# Machine-learning estimates for real and hypothetical materials (not first-principles results)

We ran ML-PBE0 on Ba24 Mg2 Nd2 O36 Sr7 (Cmc2_1, #36) (remark: without LO-TO splitting) and found that its highest zone-center phonon frequency is 548 cm-1.

When interstitial B in TlCrS2 (R3m) is calculated with an ML model of the study of a defect (r²SCAN+rVV10, against HSE06's band edges) (remark: further charges may be stable), the defect's formation energy in mid-gap, under the growth that favours it is 2.74 eV.